Rough figures, taken from calculations and perturbed at random.

For a system consisting of a vacancy of O next to a vacancy of O in wurtzite ZnO (P63mc) (remark: v_O–v_O(+4) may not be converged), the approximate PBE0 association energy (energy released on pairing) for (Va_O-Va_O)^4+ from Va_O^2+ + Va_O^2+ is -1.89 eV.
The approximate DFT-r2SCAN number for the association energy (energy released on pairing) for (F_O-F_O)^2+ from F_O^+ + F_O^+ of a fluorine substitutional on oxygen neighboring a fluorine substitutional on oxygen in anatase (titanium dioxide) is about -0.6 eV.
Approximate DFT-r2SCAN puts the association energy (energy released on pairing) for (Nb_W-Va_W)^- from Nb_W^- + Va_W^0 for a niobium substitutional on tungsten neighboring a vacant tungsten site in 2H-tungsten diselenide at about 0.45 eV.
For a lanthanum substitutional on hafnium neighboring an yttrium substitutional on hafnium in ferroelectric orthorhombic hafnium oxide (remark: the host may rearrange around La_Hf–Y_Hf(+2); the host may rearrange around La_Hf(+1); the host may rearrange around Y_Hf(+1)), the approximate PBE0 association energy (energy released on pairing) for (La_Hf-Y_Hf)^2+ from La_Hf^+ + Y_Hf^+ is about 0.31 eV.
The approximate DFT-r2SCAN functional places the association energy (energy released on pairing) for (As_Ge-As_Ge)^0 from As_Ge^- + As_Ge^+ for an arsenic substitutional on germanium neighboring an arsenic substitutional on germanium in argutite (germanium dioxide) at 0.70 eV.
The association energy (energy released on pairing) for (Zn_Ga-Va_In)^- from Zn_Ga^- + Va_In^0 obtained with approximate DFT-r2SCAN for zinc on the gallium site neighboring a vacant indium site in monoclinic IGZO (InGaZnO4) (P2/m, no. 10, compositionally ordered alloy) (remark: the host may rearrange around Zn_Ga–v_In(-1); Zn_Ga–v_In can rearrange into a lower defect; the host may rearrange around v_In(0)) is 0.2 eV.
When a germanium substitutional on yttrium neighboring a nitrogen substitutional on oxygen in cubic yttrium oxide is treated with approximate PBE0, the association energy (energy released on pairing) for (Ge_Y-N_O)^4+ from Ge_Y^+ + N_O^3+ is 1.08 eV.
